Surrogate-model predictions for materials that may not exist (not calculations)

Sb (elemental antimony) in R-3m, No. 166, dilute Zr solute | ML-r2SCAN+rVV10 | solution enthalpy referenced to the pure solute element: 0.27 eV